Surrogate-model predictions for possibly hypothetical materials (not first-principles results):

ML-r2SCAN shifted to the HSE06 gap with spin–orbit coupling run on NpK2Fr3O6 in C2/m finished: Abbe number = 22.9
ML-r²SCAN run on Cu7Sm8O19 in C2/c finished: elastic constant (C33) = 244 GPa
ML-r2SCAN shifted to the HSE06 gap run on MnCa4N4 in Pmm2 finished: efficiency of an ideal solar cell 0.5 μm thick by direct absorption = 23.4 %
ML-r²SCAN run on Au3AgMg4 in R-3m finished: elastic constant (C11) = 151 GPa
ML-r2SCAN+rVV10 shifted to the HSE06 gap run on Ba6N2Po3 in R-3c finished: refractive index at long wavelengths = 2.59
ML-r²SCAN run on C4H4N4Cl2 in P21/c finished: r2SCAN gap without the coupling = 2.61 eV
ML-r²SCAN run on Au2Sn4Cu15GaZn10Sr2 in P1 finished: daylight through a 10 nm film = 22.6 %
ML-r²SCAN run on Te2Zn4Al5 in Fmmm finished: width of hyperbolic range = 0.000 eV
ML-r²SCAN run on Zr4CdZn3 in P4/mmm finished: universal anisotropy index = 2.9
ML-r2SCAN+U run on TcMgO3(111) surface in Cmcm finished: predicted gap at face = 0.54 eV
ML-r²SCAN run on Mg3CrSc2 in P63/mmc finished: least unscreened plasma energy over polarisations = 2.66 eV
ML-r²SCAN run on NiNb2Ge2 in P4/nmm finished: resistivity times mean free path along worst axis = 49.3 ×10⁻¹⁶ Ω m²